Task: estimate the ML-r2SCAN result for LaYGa₃ [Cmcm, No. 63].
Answer: average imaginary part of the interband relative permittivity (800–2500 nm) 24.3

Q: What does ML-r2SCAN+rVV10 give for TlSb10S14I3 [Cm]?
A: The valence band DOS mass is 2.46 m_0.